Output of a DFT surrogate for known or invented materials (not calculations).

- Hf4CuSi4 on diamond(001): ML-r2SCAN with HSE06 band edges (remark: this method failed a lab check) Φ_Bn 3.92 eV
- Ag2BeSiO4 [Pca2_1]: ML-r2SCAN ΔE_f -1.93 eV atom⁻¹